Estimates, from a fitted model

# ML-estimated room-temperature thermal conductivity [W/mK]; ML-estimated highest zone-centre phonon frequency [THz]; ML-estimated mean atomic volume [Å³/atom]; ML-estimated Debye temperature [K]
Ce3AlHgS7 = 0.9 13.2 23.6 250
ScOI = 4.0 17.4 22.6 250
Zn0.7Be0.3Se = 5.3 14.8 20.9 310
Bi6Nd4S9Te6 = 0.70 7.47 28.7 190
holmium(III) selenide = 2.0 6.15 27.1 230
BeSiAs2 [I-42d] = 59 16.6 18.72 460
Ga0.9B0.1N [P63mc] = 18 25.3 10.95 650
K2ZnGaF7 = 2.6 17.3 13.90 370
BS3Tl2 = 0.61 27.0 23.0 150
Y5Si0.5Ge2.5 = 1.6 7.91 24.6 330
La2MnO4 = 2.6 17.9 14.50 380
CF3 = 2.7 43.4 13.19 210
Cu3P7Sn = 3.3 13.4 17.91 390
Ag6As2Cd = 16 5.43 18.42 180
HfSbZn = 18 6.52 20.2 280
tetragonal LiY0.99Er0.01F4 [I4_1/a] = 5.6 13.7 11.98 430